Machine-learning estimates, not calculations

[ML-predicted r²SCAN] zinc-blende GaAs [No. 216], tantalum interstitial migration, charge state +1: migration barrier = 1.5 eV
[ML-estimated r²SCAN] bixbyite Sc2O3 [No. 206], vacancy-assisted diffusion of substitutional lanthanum on scandium sites, charge state -3: migration barrier = 2.93 eV
[ML-HSE06] orthorhombic Si2N2O [No. 36], fluorine interstitial migration, charge state +1: migration barrier = 1.85 eV
[ML-estimated r²SCAN] zinc-blende BN [No. 216], vacancy-assisted diffusion of substitutional calcium on boron sites, charge state -4: migration barrier = 3.43 eV